Surrogate-model predictions

- Zr₃AlN(010)/Mo₂N(101) junction: estimated r2SCAN+rVV10 work of separation 4.71 J/m²
- YbSi₂(101̄1)/Pd₇Se₄(100) junction: estimated r2SCAN+rVV10 work of separation 2.59 J/m²
- P-4m2 HgCdTe2(100) [zincblende (110)] on P21/c Pb2O3(100): estimated r2SCAN+rVV10 work of separation 0.42 J/m²
- YSb(100)/ZrGe₂(010) junction: estimated r2SCAN+rVV10 work of separation 1.55 J/m²
- R3m NiS(10-11) on Pnma NiSi(111): estimated r2SCAN+rVV10 work of separation 1.94 J/m²
- Pm-3m CuAu3(110) on Pbam Pb3O4(100): estimated r2SCAN+rVV10 (remark: this method failed a lab check: work of separation) work of separation 1.12 J/m²
- P63/mmc Mg(0001) on P-43m Cu3VS4(110): estimated r2SCAN+rVV10 (remark: this method failed a lab check: work of separation) work of separation 1.01 J/m²
- LaB₆(111)/Ni₃Sn₄(100) junction: estimated r2SCAN+rVV10 work of separation 2.03 J/m²
- P-3m1 Ni2In3(0001) on P-421c Pd4Se(110): estimated r2SCAN+rVV10 work of separation 3.51 J/m²
- Cmcm Sr3Sn2O7(100) on Fd-3m ZnGa2O4(100): estimated r2SCAN+rVV10 work of separation 1.7 J/m²
- Pm-3n Mo3Ge(110) on Fm-3m PbS(100): estimated r2SCAN+rVV10 (remark: this method failed a lab check: work of separation) work of separation 2.54 J/m²
- BaAg₅(0001)/Li(100) junction: estimated r2SCAN+rVV10 work of separation 1.59 J/m²
- Fd-3m ZrW2(100) on P63/mmc La(0001): estimated r2SCAN+rVV10 work of separation 3.18 J/m²
- Y₂BiO₂(101)/PtTe₂(0001) junction: estimated r2SCAN+rVV10 work of separation 0.72 J/m²
- SrMoO₄(001)/CoAsS(010) junction: estimated r2SCAN+rVV10 work of separation 1.07 J/m²
- NiAl(110)/TiAl-terminated Ti₃AlN(111) interface: estimated r2SCAN+rVV10 (remark: this method has passed no lab check, and failed one on pairs that react) work of separation 3.74 J/m²
- Pnma Ir2Si(001) on P63/mmc Ti(0001): estimated r2SCAN+rVV10 work of separation 5.6 J/m²
- Ta₅N₆(0001)/Hf₂S(0001) junction: estimated r2SCAN+rVV10 work of separation 2.78 J/m²
- Ni₃P(101)/OsAl₂(101) junction: estimated r2SCAN+rVV10 (remark: this method failed a lab check: work of separation) work of separation 4.06 J/m²
- P6/mmm YB2(10-11) on R-3c Al2O3(0001): estimated r2SCAN+rVV10 (remark: this method failed a lab check: work of separation) work of separation 1.87 J/m²
- YGe(111)/MoP(101̄0) junction: estimated r2SCAN+rVV10 work of separation 2.13 J/m²
- NiSi₂(111)/KBr(100) junction: estimated r2SCAN+rVV10 (remark: this method failed a lab check: work of separation) work of separation 0.32 J/m²
- PbTe(110)/Cu₂SiS₃(010) junction: estimated r2SCAN+rVV10 work of separation 0.46 J/m²
- Fm-3m Au(100) on Ia-3 Tm2O3(110): estimated r2SCAN+rVV10 (remark: this method failed a lab check: work of separation) work of separation 1.07 J/m²
- ZrTe₃(001)/Si(100) junction: estimated r2SCAN+rVV10 (remark: this method failed a lab check: work of separation) work of separation 1.05 J/m²
- IrO₂(101)/Ta(111) junction: estimated r2SCAN+rVV10 work of separation 5.81 J/m²
- MgTe₂(110)/AlF₃(101̄4) junction: estimated r2SCAN+rVV10 work of separation 0.76 J/m²
- P63/mmc Hf(0001) on Pm-3m RbAu(110): estimated r2SCAN+rVV10 (remark: this method failed a lab check: work of separation) work of separation 1.84 J/m²
- TiSi₂(111) [Fddd]/SnO₂(100) junction: estimated r2SCAN+rVV10 (remark: this method failed a lab check: work of separation) work of separation 1.96 J/m²
- cubic HfO₂(110)/BeS(110) junction: estimated r2SCAN+rVV10 work of separation 2.28 J/m²
- Pt(110)/CaBr₂(110) junction: estimated r2SCAN+rVV10 (remark: this method failed a lab check: work of separation) work of separation 0.86 J/m²
- I4/mmm HfH2(112) on P6422 TaSi2(10-11): estimated r2SCAN+rVV10 work of separation 2.96 J/m²